Approximate values from a learned model for materials that may not exist (not calculations)

formula, functional, remark, interface separation energy [J/m^2]
AuZn (110) on ZnSnAs2 (110), ML-r2SCAN+rVV10, this method failed a lab check, 1.40
P42/mnm MnF2(100) on F-43m AlP(110), ML-r2SCAN+rVV10, this method failed a lab check, 1.15
PdSb2 (100) on WSi2 (110), ML-r2SCAN+rVV10, this method failed a lab check, 1.88
NdMg2 (100) on monoclinic Ga2O3 (100), ML-r2SCAN+rVV10, this method failed a lab check, 1.62
RbO (011) on YCuO2 (10-10), ML-r2SCAN+rVV10, this method failed a lab check, 0.31
Ta6S (100) on BaMoO3 (100), ML-r2SCAN+rVV10, this method failed a lab check, 3.32
Rh (110) on CuBS2 (101), ML-r2SCAN+rVV10, this method failed a lab check, 2.49
"TaO2 (100) on YSi (010), coincidence cell 2", ML-r2SCAN+rVV10, this method failed a lab check, 1.63
"Mo2C (111) on ScPtSb (110), coincidence cell 2", ML-r2SCAN+rVV10, this method failed a lab check, 2.86
Ba2ZrS4 (001) on Ca2PI (0001), ML-r2SCAN+rVV10, this method failed a lab check, 0.19
CaMg2N2 (0001) on FeNi3 (110), ML-r2SCAN+rVV10, this method failed a lab check, 2.29
"TeO2 (101) on 4H SiC (10-10), coincidence cell 3", ML-r2SCAN+rVV10, this method failed a lab check, 2.21
MgGeN2 (100) on Li2AgSb (110), ML-r2SCAN+rVV10, this method failed a lab check, 1.32
YSb (100) on HoTl (100), ML-r2SCAN+rVV10, this method failed a lab check, 1.84
InGaAs2 (100) [zincblende (110)] on PbS (100), ML-r2SCAN+rVV10, this method failed a lab check, 0.52
TaS2 (0001) on SrTa2O6 (100), ML-r2SCAN+rVV10, this method failed a lab check, 0.37